YNbO4 (Pnna), (010) surface by ML-r²SCAN => VBM depth below vacuum 7.34 eV
LiAlF4 (P21/c), (010) surface by ML-r2SCAN+U+rVV10 => VBM depth below vacuum 9.51 eV
barium indium oxide BaIn₂O₄ (Pnma, no. 62), (100)-oriented surface by ML-r²SCAN => VBM depth below vacuum 3.48 eV
C₁₂H₁₀ClFN₂O₂ (P-1, no. 2), (010)-oriented surface by ML-r2SCAN+rVV10 => VBM depth below vacuum 5.49 eV
Ba2OTe (Cmcm), (010) surface by ML-r2SCAN+rVV10 => VBM depth below vacuum 4.47 eV
AsRhSe (P2₁, no. 4), (10-1)-oriented surface by ML-r2SCAN+rVV10 => VBM depth below vacuum 5.23 eV
strontium copper oxide Sr₄Cu₂O₇ (Cmmm, no. 65), (110)-oriented surface by ML-r²SCAN => VBM depth below vacuum 3.10 eV
YAcO3 (Pnma), (121) surface by ML-r2SCAN+U => VBM depth below vacuum 5.50 eV
Y2Te3 (R-3m), (10-14) surface by ML-r²SCAN => VBM depth below vacuum 5.29 eV
cesium lithium sulfide CsLiS (C2/m, no. 12), (110)-oriented surface by ML-r²SCAN => VBM depth below vacuum 3.20 eV
AsBe₅P₇Zn₇ (P-4m2, no. 115), (100)-oriented surface by ML-r²SCAN => VBM depth below vacuum 4.90 eV
cesium erbium zinc telluride CsErZnTe₃ (Cmcm, no. 63), (100)-oriented surface by ML-r²SCAN (remark: 4f levels left out) => VBM depth below vacuum 4.62 eV
C9H12N4S (P-1), (-221) surface by ML-r²SCAN => VBM depth below vacuum 5.34 eV
AcMg₂O₆P (Cmcm, no. 63), (130)-oriented surface by ML-r²SCAN => VBM depth below vacuum 5.64 eV
Cs-Au-Co compound Cs₃Au₃Co₂ (R-3m, no. 166), (0001)-oriented surface by ML-r²SCAN => VBM depth below vacuum 1.84 eV
Y2Zn2Se5 (C2/m), (021) surface by ML-r2SCAN+rVV10 => VBM depth below vacuum 5.93 eV
barium lead sulfide BaPb₃S₄ (P2₁/m, no. 11), (100)-oriented surface by ML-r2SCAN+rVV10 => VBM depth below vacuum 4.85 eV
lithium sulfide Li₂S (Fm-3m, no. 225), (110)-oriented surface by ML-r2SCAN+rVV10 => VBM depth below vacuum 5.45 eV
Ni2Cr2Ge2O9 (P-3c1), (0001) surface by ML-r2SCAN+U => VBM depth below vacuum 5.51 eV
indium scandium sulfide InScS₃ (P2₁/m, no. 11), (110)-oriented surface by ML-r2SCAN+D4 => VBM depth below vacuum 6.56 eV
strontium lead sulfide SrPb₃S₄ (Cmmm, no. 65), (010)-oriented surface by ML-r2SCAN+rVV10 => VBM depth below vacuum 4.46 eV
Al₂FeO₉Ti₂V (P1, no. 1), (101)-oriented surface by ML-r²SCAN => VBM depth below vacuum 3.74 eV
MgCdPN3 (Pna21), (010) surface by ML-r²SCAN => VBM depth below vacuum 4.49 eV
Ge₄K₃NaSe₁₀ (P1, no. 1), (01-3)-oriented surface by ML-r2SCAN+rVV10 => VBM depth below vacuum 5.12 eV
ClCrS (P-3m1, no. 164), (01-11)-oriented surface by ML-r2SCAN+rVV10 => VBM depth below vacuum 6.16 eV
scandium aluminum oxide ScAl₃O₆ (C2/c, no. 15), (111)-oriented surface by ML-r²SCAN => VBM depth below vacuum 6.82 eV
sodium zinc nickel oxide Na₂ZnNiO₄ (C2/c, no. 15), (101)-oriented surface by ML-r²SCAN => VBM depth below vacuum 4.60 eV
potassium bismuth selenide K₃BiSe₄ (Pnma, no. 62), (101)-oriented surface by ML-r2SCAN+rVV10 => VBM depth below vacuum 4.48 eV
potassium silver fluoride K₂AgF₃ (Immm, no. 71), (116)-oriented surface by ML-r²SCAN => VBM depth below vacuum 4.59 eV
Li4P2O8·4H2O (P21/c), (111) surface by ML-r2SCAN+rVV10 => VBM depth below vacuum 6.19 eV
sodium manganese gallium oxide NaMn₃GaO₈ (R-3m, no. 166), (0001)-oriented surface by ML-r²SCAN => VBM depth below vacuum 5.30 eV
BCuHg₂Se₄ (I-42m, no. 121), (102)-oriented surface by ML-r2SCAN+rVV10 => VBM depth below vacuum 5.24 eV